Estimates, from a fitted model

Columns: ML-estimated room-temperature thermal conductivity [W/mK]; ML-estimated formation enthalpy [eV/at.]; ML-estimated melting point [K]
NaAlS₂ is 3.2 -1.47 1300
Y₃Al₅S₁₂ is 2.6 -1.75 1500
NbCu₃Se₀.₆₁O₃.₃₉ is 1.3 -1.40 1400
TlFe5Se8 is 1.6 -0.38 1100
GaSi is 10 -0.01 710
Ta₃Ni₃P₄ is 11 -0.79 1800
CoOsSeO is 12 -0.54 1400
Ca6LaNbTl4O16 is 1.6 -2.47 1700
MnAs₄Rh₃S₆ is 4.0 -0.59 1100
Na₀.₀₃Rb₀.₉₇InTe₂ is 0.74 -0.81 1000
BeAl₁.₉₉Ni₀.₀₁O₄ is 31 -3.42 2200
Sr₀.₉Ca₀.₁F₂ is 4.1 -4.22 1600
LuP₂H₉O₁₁ is 1.5 -1.85 720
SmZn₂Te₂ is 1.5 -0.95 1500
SrSe3 (P-421m) is 1.2 -1.15 1100
Ag3NbO1.47Se2.53 (P-43m) is 0.58 -0.78 1000
YZnSb is 13 -0.81 1700
NaTbI₄ is 0.52 -1.53 840
MgBiS is 2.4 -0.86 1100
Ag₈GeO₆ is 1.0 -0.51 1100
Nd3In2Se7I is 0.60 -1.53 1400
TmHfSb (No. 216) is 10 -0.83 2200
Cd2Ge is 12 0.01 710
Nb0.65Zr0.35 is 16 -0.05 2000
Be₀.₀₅Ca₀.₉₅O is 13 -3.28 2700
Tl₉YTe₆ is 0.45 -0.47 960
TbSbSe₂O is 1.5 -1.73 1300
Ba₄Sb₃ is 0.73 -1.19 1600
ZrIrGa is 9 -0.86 2000
RbY(WO4)2 is 2.8 -2.71 1600
La₃Al₅O₁₂ is 6.8 -3.62 2100
In₂Ge₂BS₈ is 1.2 -0.58 1000